Estimates, from a fitted model

# ML-estimated bandgap [eV]; ML-estimated room-temperature thermal conductivity [W m⁻¹ K⁻¹]; ML-estimated atomic volume [Å³]; ML-estimated enthalpy of formation ΔH_f [eV/atom]; ML-estimated high-frequency dielectric constant
Rb$_{0.92}$Cs$_{0.08}$Tb$_{2}$Ag$_{3}$Te$_{5}$, 1.24 0.55 31 -0.99 8.3
Mg$_{1.07}$Ga$_{0.93}$N$_{2}$, 3.33 20 11.7 -0.80 4.61
Ba$_{2}$TeSe, 3.26 3.6 39 -2.18 5.0
PtIn$_{6}$Te$_{10}$ (P3$_{2}$21, no. 154), 0.77 0.9 33 -0.40 9.9
TbHg2Se5, 1.34 0.60 26 -0.79 9.1
CdGa0.03Al3.97As4Se, 2.21 7.1 24 -0.62 7.9
Cu$_{6}$NbS$_{5}$Cl, 1.98 0.9 18.1 -0.58 6.7
Fe(PS$_{3}$)$_{2}$, 1.97 3.7 21 -0.40 6.2